## CaSe (Fm-3m), interstitial H, in the growth that favours it most
ML-r2SCAN+rVV10 with HSE06 band edges results
remark: further charges may be stable
formation energy with Fermi level at valence band top (charge 0): 2.8 eV

## MgZnS₂ (P-4m2), substitutional Mn on the Mg site (MnMg), under the most favorable growth conditions for the defect
ML-r2SCAN with HSE06 band edges results
remark: further charges may be stable
formation energy with Fermi level at valence band top (charge 0): -0.1 eV